AlLiCs2F6 in Fm-3m; ML-DFT-r2SCAN; bulk modulus B_0: 42.6 GPa
ordered Hg0.5Cd0.25Mg0.25Se0.25S0.75 in P21; ML-r²SCAN+rVV10; bulk modulus B_0: 58 GPa